Machine-learning estimates, not calculations

compound; theory; remark; W_sep [J m-2]
titanium trialuminide (001)/RbNdSe2(0001) stack; ML-r²SCAN+rVV10; this method failed a lab check: work of separation; 0.38
molybdenum monocarbide (10-10)/AlB2-type yttrium disilicide (10-11) stack; ML-r²SCAN+rVV10; -; 2.76
Hf5Ge3(10-10)/TbMg(110) stack; ML-r²SCAN+rVV10; -; 2.74
TiRu(111)/scandium diboride (10-11) stack; ML-r²SCAN+rVV10; -; 3.63